Surrogate-model predictions

ML-estimated hybrid DFT (HSE06) predicts that the Ga_Al-Li_Al complex in theta-Al2O3 has a binding energy (positive if they attract) (Ga_Al(0) + Li_Al(+1) → Ga_Al–Li_Al(+1)) of -0.07 eV.